Estimates, from a fitted model

Columns: ML-estimated energy gap [eV]; ML-estimated volume per atom [Å³]
Pb0.75Mn0.25Se is 0.71 27.1
TeCuFeO is 0.27 17.40
Ir2S5Ge is 1.61 17.43
Na3In2Mo5O16 is 1.25 11.98
Zn0.27Hg1.73SeTe is 0.26 30.0
Mg2SiS4 is 4.27 19.82
F-43m O0.36S0.64Zn is 2.96 16.68
Sr0.01Ca0.99O is 6.92 13.94
ISe (P-1, no. 2) is 1.68 35.6
Rb2Te3I4O20 is 3.53 15.97
MgAg2S2 is 1.94 19.07
Ge0.98Co0.02O2 is 4.40 11.62
HgB2O3F2 is 4.42 10.78
MnGeP2 is 1.26 20.0
Sn2SbS1.45Se0.55I3 is 1.55 33.2
Na1.8K0.2Ga2GeS6 (Fdd2, no. 43) is 3.24 23.7
RbCl0.96Br0.04 is 8.12 36.0
K2Y2As2Se9 is 1.69 28.1
Lu0.1Er0.9VO4 is 3.73 13.13
Ca0.94La0.06TiO3 is 3.34 11.35
Cmc21 AlLa3S6 is 3.00 24.3
K3V5H24O26 is 3.50 10.48
Na2H7V2C2NO13 is 3.43 10.66
Li3AlS3 is 4.50 17.98